* Sc23Tl3Ni3Ge4N20 [Pm-3m, No. 221]: ML-DFT-r2SCAN transverse sound speed 4.34 km/s
* RbGa3 [I-4m2, No. 119]: ML-r2SCAN+rVV10 transverse sound speed 2.41 km/s
* Pu(OH)F [Pnma, No. 62]: ML-DFT-r2SCAN transverse sound speed 2.17 km/s
* Na3NbN3 [Cmcm]: ML-DFT-r2SCAN transverse sound speed 3.34 km/s
* C12H10ClCuO6 [P-1, No. 2]: ML-r2SCAN+rVV10 transverse sound speed 2.01 km/s
* La3Al4Si2 [C2/m, No. 12]: ML-DFT-r2SCAN transverse sound speed 3.59 km/s
* GdFe3AgBr3F24 [Fm-3m]: ML-r2SCAN+U transverse sound speed 2.43 km/s
* Ag13Ir3 [Amm2, No. 38]: ML-DFT-r2SCAN transverse sound speed 1.76 km/s
* AuSi [I-43m]: ML-DFT-r2SCAN transverse sound speed 1.73 km/s
* YGdO2 [P4/mmm, No. 123]: ML-r2SCAN+U transverse sound speed 3.05 km/s
* W5VN6 [C2/m]: ML-DFT-r2SCAN transverse sound speed 3.87 km/s
* Ti3Ni2Au [P-3m1, No. 164]: ML-DFT-r2SCAN transverse sound speed 2.08 km/s
* EuRhB3 [I4mm, No. 107]: ML-DFT-r2SCAN transverse sound speed 3.67 km/s
* Co5PtGa6 [Immm, No. 71]: ML-DFT-r2SCAN transverse sound speed 2.75 km/s
* ScRh2Pt [P4/mmm, No. 123]: ML-DFT-r2SCAN transverse sound speed 2.95 km/s
* Zr2BeN [Cmcm]: ML-DFT-r2SCAN transverse sound speed 4.24 km/s